Properties predicted by machine learning for real and hypothetical materials:

## a-ZrO2/crystalline ScN interface, interfacial oxygen 2 nm⁻²
ML-DFT-r2SCAN results
remark: a learned potential made the glass
unrelaxed interfacial separation energy per unit area: 4.15 J/m2

## LaOI bilayer
ML-r²SCAN+rVV10 results
remark: this method failed a lab check
work of separation: 0.257 J/m2